Approximate values from a learned model for real and hypothetical materials:

Within ML-r²SCAN+rVV10, tetragonal NiF<sub>2</sub> (100) on a rhombohedral CuRhO<sub>2</sub> (01-12) substrate (remark: this method failed a lab check) is found to have a work of separation (WoS) of 1.28 J/m².
Within ML-r2SCAN meta-GGA, Pd with Rh in solid solution (800 K) is found to have a Gibbs energy of GB segregation of -0.11 eV.